Within ML-r2SCAN meta-GGA, ScCo3 in Pmmm is found to have a plasma frequency ωp of 3.73 eV. Within ML-r2SCAN meta-GGA, Sm2SnGa2 in P4/mbm is found to have a plasma frequency ωp of 3.08 eV.